Q: What does ML-r2SCAN+U give for Cs2Cu2GeO4 (No. 70)?
A: The CBM effective mass is 0.64 m0.

Task: estimate the ML-r2SCAN+rVV10 result for Cs2P3Se6 (P21/c).
Answer: CBM effective mass 1.22 m0

Task: estimate the ML-r2SCAN+rVV10 result for KAuS5 (Ibam).
Answer: CBM effective mass 1.10 m0

Task: estimate the ML-r2SCAN+rVV10 result for C18H15Cl3NSb (No. 2).
Answer: CBM effective mass 4.7 m0

Task: estimate the ML-r2SCAN result for AcRhBiO6 (No. 149).
Answer: CBM effective mass 6.9 m0

Q: What does ML-r2SCAN+rVV10 give for Mg2SnI6 (No. 160)?
A: The CBM effective mass is 0.67 m0.

Q: What does ML-r2SCAN+rVV10 give for WH4NaSO4·2H2O (No. 19)?
A: The CBM effective mass is 7.2 m0.

Q: What does ML-r2SCAN give for MnPuF6 (Fm-3m)?
A: The CBM effective mass is 11.8 m0.

Q: What does ML-r2SCAN+rVV10 give for Mg3Sn3Bi2Te8Se (No. 2)?
A: The CBM effective mass is 0.255 m0.

Task: estimate the ML-r2SCAN result for Ge2HN3 (No. 36).
Answer: CBM effective mass 0.32 m0

Task: estimate the ML-r2SCAN+U result for Rb4Ba8Pu3NpO24 (No. 14).
Answer: CBM effective mass 41 m0

Q: What does ML-r2SCAN+U give for LiAlMo4O8 (F-43m)?
A: The CBM effective mass is 1.42 m0.

Task: estimate the ML-r2SCAN+rVV10 result for InI2Br (No. 12).
Answer: CBM effective mass 0.75 m0

Q: What does ML-r2SCAN+U give for CeY7Co8Te7O45 (P-31c)?
A: The CBM effective mass is 21.4 m0.

Task: estimate the ML-r2SCAN+rVV10 result for Lu2Zr3S9 (No. 166).
Answer: CBM effective mass 0.72 m0

Q: What does ML-r2SCAN+rVV10 give for TlErTe2 (R-3m)?
A: The CBM effective mass is 0.59 m0.

Q: What does ML-r2SCAN give for Na3VO4 (P63mc)?
A: The CBM effective mass is 11.9 m0.

Q: What does ML-r2SCAN+rVV10 give for C17H12Br2S5 (No. 2)?
A: The CBM effective mass is 4.6 m0.

Q: What does ML-r2SCAN+rVV10 give for K3Bi2GdS6 (No. 12)?
A: The CBM effective mass is 0.66 m0.

Task: estimate the ML-r2SCAN+rVV10 result for C20H16Cl2CuEr8S2 (No. 2).
Answer: CBM effective mass 2.9 m0

Q: What does ML-r2SCAN+rVV10 give for ordered KNaSe0.5S0.5 (No. 99)?
A: The CBM effective mass is 0.30 m0.

Task: estimate the ML-r2SCAN+rVV10 result for K2NaIn3I6 (No. 36).
Answer: CBM effective mass 0.56 m0

Q: What does ML-r2SCAN+U give for RbRaMnO4 (No. 62)?
A: The CBM effective mass is 5.1 m0.

Task: estimate the ML-r2SCAN result for cesium calcium phosphate (No. 11).
Answer: CBM effective mass 0.50 m0